To the reader: each result here is what a machine-learned model estimates the named functional would give, not a calculation or measurement. Some random noise has been added.

The defect-defect binding energy that surrogate HSE06 assigns to the N_i defect next to F on the S sublattice in bulk 2H-WS2 (remark: all defects neutral) is about 1.2 eV.
For a single Ta interstitial in the first coordination shell of an extra Ru atom between lattice sites in germanium, the pair stabilization energy (energy saved by combining two neutral defects into a neutral complex) expected from surrogate HSE06 is 1.4 eV.
Surrogate r2SCAN predicts the interfacial segregation energy for the Zr2Ni (relaxed from COD 1539772)/SiGe(001) interface with the Ga-on-Si substitution (remark: an idealized interface) to be -0.78 eV.
For the neutral-pair binding energy (positive when the pair is more stable than its separate neutral parts) for a complex of Hf occupying one Si site and one Hf atom in an interstitial position at nearest-neighbour separation in SiGe, ordered as zinc blende (the real alloy is random), the surrogate HSE06 value is 1.8 eV.
Within the surrogate HSE06 approximation, the incremental interstitial binding energy for one O atom in an interstitial position attached to a vacancy whose nearest neighbours include three In in Ge (remark: all defects neutral) takes the value 2.09 eV.
When an overlayer of Au(001) on CrB-type VB(111) with N at a coverage of 1/3 ML at the buried interface (remark: not checked against measurements) is treated with surrogate r2SCAN, the relaxed work of separation (impurity left on the energetically preferred surface) is about 1.6 J/m2.
With surrogate HSE06, the binding energy for the nearest-neighbour pair of one Pd atom in place of a host Zr atom and Zn at a site normally held by Zr in monoclinic ZrO2 (remark: all defects neutral) is 0.81 eV.
Surrogate r2SCAN+rVV10 puts the relaxed separation energy per unit area for Ce(111) on C54-type TiSi2(111) with Zr at 1.14 monolayer coverage between them (remark: this method has passed no lab check, and failed one on pairs that react) at 2.40 J/m².
